Values estimated by a neural network for materials that may not exist (not calculations)

compound & symmetry & functional & result \\
\hline
monoclinic Gd$_2$Ag$_2$SeS$_3$ & Cm & ML-DFT-r2SCAN & estimated band gap E$_g$ 1.49 eV \\
MoN53 & F-43m & ML-DFT-HSE06 & formation energy 0.26 eV atom⁻¹ \\